Learned estimates of DFT results for known or invented materials (not calculations)

| Compound | Space group | Functional | Solar absorptivity of the opaque material [%] |
|---|---|---|---|
| CoRuGaGe | R3m | ML-r2SCAN | 45 |
| Ga3Ni4Si | R3 | ML-r2SCAN | 45 |
| Ge2MoP6 | P-43m | ML-r²SCAN+rVV10 | 58 |
| CaLaZn | P4/nmm | ML-r2SCAN | 37 |
| ErInPd4 | F-43m | ML-r2SCAN | 37 |
| Co3Pt2Rh4Se18 | P4/mmm | ML-r2SCAN | 53 |
| AsPd20Sb3Ti4 | P-6m2 | ML-r2SCAN | 40 |
| Au3Ba5In10Nb2Pt5 | Cc | ML-r²SCAN+rVV10 | 43 |
| GeS6Ta3 | P6322 | ML-r2SCAN | 66 |
| BaPt9Sc2 | R-3m | ML-r2SCAN | 36 |
| MnPt4 | Imma | ML-r2SCAN | 30 |
| PdGe2 | Cmce | ML-r2SCAN | 37 |
| Co2Cr2Mo3Si4V2W | F-43m | ML-r2SCAN | 41 |
| NaNi3Sn4Y3 | P3m1 | ML-r2SCAN | 52 |
| Sr3Si2Sn2Te2 | I4mm | ML-r2SCAN | 57 |
| Mg3TiY3Zn2 | P-62m | ML-r2SCAN | 38 |